Properties predicted by machine learning for materials that may not exist (not simulated directly):

Task: estimate the ML-DFT-r2SCAN result for the neutral point defect Va_{Pt} in Sr2PtCu (Amm2, orthorhombic) (Pt-rich).
Answer: E_form 2.06 eV

Task: estimate the ML-r2SCAN+rVV10 result for KTaN2 (C2/c).
Answer: incompressibility 45.7 GPa

Task: estimate the ML-r2SCAN+rVV10 with HSE06 band edges result for the Cmcm TiSi2(001)/Pm-3m BaSnO3(110) interface, coincidence cell 2 (remark: this method failed a lab check).
Answer: electron barrier height -0.62 eV

Q: What does ML-r2SCAN+rVV10 give for the I-42m Cu2CdSnTe4(101)/P-6m2 MoP(10-10) interface (remark: this method failed a lab check)?
A: The ideal work of separation is 1.08 J/m2.

Task: estimate the ML-DFT-r2SCAN result for BaCuZn2Ge (I4mm, tetragonal).
Answer: room-temperature resistivity 25.6 μΩ·cm

Task: estimate the ML-HSE06+SOC result for the In0.4375Al0.0625Ga0.5As/GaAs1−xSbx (x = 0.125) heterojunction grown on GaAs0.875P0.125(001) (remark: this method failed a lab check).
Answer: valence band offset E_v(first layer) − E_v(second layer) -0.09 eV

Task: estimate the ML-r2SCAN+rVV10 result for the R-3m NaHoS2(10-14)/Fm-3m BaS(100) interface (remark: this method failed a lab check).
Answer: ideal work of separation 0.69 J/m2

Task: estimate the ML-r2SCAN+U result for MgMn2F6 (R3, rhombohedral).
Answer: valence-band hole effective mass 16.2 m_e

Task: estimate the ML model of a dielectric-dependent hybrid+SOC result for the β-(AlxGa1−x)2O3 (x = 0.625)/β-(AlxGa1−x)2O3 (x = 0.375) heterojunction grown on β-Al1.25In0.5Ga0.25O3(001) (remark: this method failed a lab check).
Answer: valence band offset E_v(first layer) − E_v(second layer) -0.14 eV

Q: What does ML-r2SCAN+rVV10 give for melt-quenched amorphous SiLaON (34.2 at.% Si, 2.2 at.% La, 47.7 at.% O and 15.9 at.% N) (remark: a learned potential made the glass)?
A: The Young's modulus is 103 GPa.

Q: What does ML-r2SCAN with HSE06 band edges give for Sb vacancy in GeSiSb (Pbca) (remark: further charges may be stable)?
A: The (0/+) donor level above the valence band is 0.01 eV.

Task: estimate the ML-DFT-r2SCAN result for CeAu2SbS4 (C2221).
Answer: predicted bandgap energy 0.50 eV